Estimates from a network trained on simulations for known or invented materials (not calculations).

amorphous SiO2/HfO2 with an oxide layer of 50% Ge and 50% Tc by ML-r²SCAN (remark: a learned potential made the glass; this method failed a lab check; the HfO2 is largely crystalline) → ΔV_th -0.176 V
HfSe₂(0001) (P-3m1)/Ti₂O(01-11) (P-3m1) by ML-r²SCAN+rVV10 (remark: this method failed a lab check) → work of separation 1.38 J/m²
GaAs/Ga₀.₄₃₇₅Al₀.₅₆₂₅As heterostructure on a (001) In₀.₆₈₇₅Al₀.₃₁₂₅As substrate by ML-HSE06+SOC (remark: this method failed a lab check) → valence band offset (first layer relative to the second layer) 0.32 eV
Al₂Ba₅Se₈ (111) (P-4) by ML-r²SCAN → surface energy per unit area 0.48 J/m²
K in contact with AlAs(001) by ML-r²SCAN with HSE06 band edges (remark: this method failed a lab check) → n-type barrier height 0.92 eV
Ta gate on HfSiO₄, with 4.5 O/nm² at the interface by ML-r²SCAN (remark: a learned potential made the glass; this method failed a lab check) → metal gate effective work function 4.24 eV
Sr8CaP6 (R-3) by ML-r²SCAN+rVV10 → estimated energy band gap 1.18 eV
V₂SrO₄ (100) (P2₁/c) by ML-r²SCAN → IP 2.10 eV